Estimated by a model fitted to DFT

Task: estimate the estimated HSE06 result for B replacing a Hf atom next to an extra, interstitial H atom in HfO2 in Pca21.
Answer: binding energy for all-neutral constituents 5.68 eV

Q: What does ML-HSE06 give for interstitial Co next to interstitial H in wurtzite GaN?
A: The binding energy (attraction positive) for Co_i(+2) + H_i(+1) → Co_i–H_i(+3) is -0.75 eV.

Q: What does ML-predicted HSE06 give for a nearest-neighbor pair of Zn in place of one Zr atom and a Ga atom occupying an O site in monoclinic ZrO2 in P21/c?
A: The association energy for Ga_O(+5) + Zn_Zr(0) → Ga_O–Zn_Zr(+5) is 2.26 eV.

Task: estimate the ML-HSE06 result for a Fe atom at an interstitial site next to a H atom at an interstitial site in silicon.
Answer: binding energy, neutral complex from neutral partners 1.61 eV

Q: What does ML-HSE06 give for chlorine on the arsenic site next to a K_Ga substitution in zinc-blende GaAs?
A: The equilibrium binding energy at the conduction band's bottom is 1.41 eV.

Task: estimate the estimated HSE06 result for a S atom occupying a Si site next to an extra, interstitial Cl atom in 4H-SiC in P63mc.
Answer: binding energy at E_F = the valence band's top -0.75 eV

Task: estimate the ML-HSE06 result for the Li_Ga-Si_O pair in crystalline InGaZnO4, with Ga and Zn ordered in rows.
Answer: binding energy (Fermi level at mid-gap) 4.39 eV

Task: estimate the surrogate HSE06 result for the Mn_i-O_i pair in Hf0.5Zr0.5O2 in hafnia's polar orthorhombic form, with Hf and Zr in alternate (001) planes.
Answer: binding energy of the pair in charge state +4 0.45 eV

Q: What does ML-HSE06 give for the B_Si-V_Si pair in quartz (SiO2) in P3221?
A: The energy lowering upon pairing, B_Si(-1) + v_Si(-3) → B_Si–v_Si(-4) is -1.23 eV.

Q: What does surrogate HSE06 give for a vacancy left by a missing O atom next to Ta at a site normally held by Al in α-Al2O3?
A: The energy released by the reaction Ta_Al(-1) + v_O(0) → Ta_Al–v_O(-1) is 2.58 eV.

Q: What does surrogate HSE06 give for interstitial oxygen beside boron substituting for carbon in C in Fd-3m?
A: The fixed-charge binding energy (q = -1) is 0.28 eV.

Task: estimate the surrogate HSE06 result for the nearest-neighbour pair of substitutional Be on the Zn site and Zn on the O sublattice in wurtzite ZnO.
Answer: binding energy in the neutral charge state 0.96 eV

Task: estimate the surrogate HSE06 result for As on the Si sublattice paired with Sn at a site normally held by Si at nearest-neighbour distance in zinc-blende SiGe in F-43m (an ordered alloy).
Answer: complex binding energy with E_F at the valence band's top 0.01 eV

Q: What does surrogate HSE06 give for a single Be interstitial and the Si-on-Ge substitution on neighbouring sites in α-Ge?
A: The binding energy (positive if they attract) (Si_Ge(0) + Be_i(+2) → Si_Ge–Be_i(+2)) is -0.03 eV.